ML-RPBE gives the (010) surface of Mg2Sn9Be7 (Cmmm) an adsorption energy of H by RPBE of 0.15 eV.

ML-RPBE gives a (021)-oriented surface of MnThSi2 (Cmcm) an adsorption energy of CH3 by RPBE of 0.39 eV.

ML-r²SCAN gives a (010)-oriented surface of NiNTe (P2_1/c) an adsorption energy of O by r2SCAN of 1.75 eV.

an ML model of the study of adsorption in HSE06 (starting from r2SCAN's structures) predicts that a (114)-oriented surface of TiPd5Hg2 (Immm) has an adsorption energy of F by HSE06 of -1.23 eV.

an ML model of the study of adsorption in HSE06+D4 (starting from r2SCAN's structures) predicts that a (11-20)-oriented surface of MgSSe (R3m) has an adsorption energy of H by HSE06+D4 of 0.32 eV.

an ML model of the study of adsorption in HSE06 (starting from r2SCAN's structures) predicts that a (130)-oriented surface of Sc3Co2Si3 (Cmcm) has an adsorption energy of H by HSE06 of -1.05 eV.

ML-BEEF-vdW, on RPBE's structures gives the (231) surface of TaMoSi (Ima2) an adsorption energy of CO by BEEF-vdW of -2.10 eV.

an ML model of the study of adsorption in HSE06+D4 (starting from r2SCAN's structures) gives a (011)-oriented surface of MoTe (Cmcm) an adsorption energy of N by HSE06+D4 of 0.82 eV.

ML-r²SCAN predicts that the (111) surface of Y3Co2Ag (P4/mmm) has an adsorption energy of S by r2SCAN of -3.58 eV.

ML-RPBE gives the (010) surface of ZrIn9Fe3 (C2/m) an adsorption energy of H by RPBE of -0.20 eV.

ML-r²SCAN predicts that a (012)-oriented surface of CaNb2O6 (P2_1/c) has an adsorption energy of O by r2SCAN of 2.65 eV.

an ML model of the study of adsorption in HSE06+D4 (starting from r2SCAN+rVV10's structures) predicts that the (0001) surface of Al6B (R-3m) has an adsorption energy of CO by HSE06+D4 of -0.77 eV.

an ML model of the study of adsorption in HSE06 (starting from r2SCAN's structures) predicts that a (0001)-oriented surface of FeZrO3 (R-3) has an adsorption energy of S by HSE06 of 0.17 eV.

an ML model of the study of adsorption in HSE06+D4 (starting from r2SCAN's structures) predicts that the (0001) surface of MgPt2PbSb2 (P63/mmc) has an adsorption energy of CH3 by HSE06+D4 of 0.72 eV.

an ML model of the study of adsorption in HSE06+D4 (starting from r2SCAN's structures) predicts that a (021)-oriented surface of CaLuCuSeS2 (Cmcm) has an adsorption energy of Cl by HSE06+D4 of -0.86 eV.

an ML model of the study of adsorption in HSE06 (starting from r2SCAN's structures) predicts that the (001) surface of CuGa3As2Te2 (P-4m2) has an adsorption energy of C by HSE06 of 4.80 eV.